HgCd$_{2}$Te$_{3}$ (Cc), at 300 K by ML-r²SCAN+rVV10 → percentage of the inverse lifetime of heat-carrying phonons due to four-phonon collisions 36
ZnMg$_{2}$BaSe$_{4}$ (P2/m), at 300 K by ML-r²SCAN+rVV10 → percentage of the inverse lifetime of heat-carrying phonons due to four-phonon collisions 15
Ta$_{2}$PbO$_{6}$ (R$\bar{3}$m), at 300 K by ML-DFT-r2SCAN → percentage of the inverse lifetime of heat-carrying phonons due to four-phonon collisions 19
CdLiP (F$\bar{4}$3m), at 300 K by ML-DFT-r2SCAN → percentage of the inverse lifetime of heat-carrying phonons due to four-phonon collisions 10
LiF (P$\bar{1}$), at 300 K by ML-DFT-r2SCAN → percentage of the inverse lifetime of heat-carrying phonons due to four-phonon collisions 18
ZrCu$_{2}$Ba$_{2}$S$_{5}$ (P2$_{1}$), at 300 K by ML-DFT-r2SCAN → percentage of the inverse lifetime of heat-carrying phonons due to four-phonon collisions 12
SiRuSe (Pmn2$_{1}$), at 300 K by ML-DFT-r2SCAN → percentage of the inverse lifetime of heat-carrying phonons due to four-phonon collisions 2.8
Rb$_{3}$Ta$_{3}$O$_{12}$B$_{2}$ (P$\bar{6}$2m), at 300 K by ML-DFT-r2SCAN → percentage of the inverse lifetime of heat-carrying phonons due to four-phonon collisions 19
Al$_{2}$CuO$_{4}$ (P4$_{1}$22), at 300 K by ML-r²SCAN+U → percentage of the inverse lifetime of heat-carrying phonons due to four-phonon collisions 3.8
V$_{7}$BiO$_{19}$ (P$\bar{6}$c2), at 300 K by ML-DFT-r2SCAN → percentage of the inverse lifetime of heat-carrying phonons due to four-phonon collisions 25
Rb4TaTe2Cl8F9 (P1), at 300 K by ML-r²SCAN+rVV10 → percentage of the inverse lifetime of heat-carrying phonons due to four-phonon collisions 25
LaCa$_{7}$Sb$_{2}$TeP$_{3}$ (C2), at 300 K by ML-r²SCAN+rVV10 → percentage of the inverse lifetime of heat-carrying phonons due to four-phonon collisions 7
CoRh2O4 (Fd-3m), at 300 K by ML-DFT-r2SCAN → percentage of the inverse lifetime of heat-carrying phonons due to four-phonon collisions 5.0
Bi$_{2}$MnTe$_{4}$ (R$\bar{3}$m), at 300 K by ML-r²SCAN+rVV10 → percentage of the inverse lifetime of heat-carrying phonons due to four-phonon collisions 9
Y4Hf4Th3O20 (P-1), at 300 K by ML-DFT-r2SCAN → percentage of the inverse lifetime of heat-carrying phonons due to four-phonon collisions 4.9
Cs$_{3}$As$_{2}$Pd$_{2}$Au (R3), at 300 K by ML-r²SCAN+rVV10 → percentage of the inverse lifetime of heat-carrying phonons due to four-phonon collisions 16